Within ML-HSE06, ScC6O2H4Br2 (P2_1, #4) is found to have an ε_inf of 3.05.

Within ML-r2SCAN+U and HSE06, Zr3SnPb22O29 (R-3m, #166) is found to have an ε_inf of 5.61.

Within ML-r2SCAN+U+rVV10 and HSE06, Cs4MnBr6 (R-3c, #167) is found to have an ε_inf of 2.85.

LaBi7Si8O28 (C2, #5) was studied in ML-r²SCAN, where its ε_inf equals 3.96.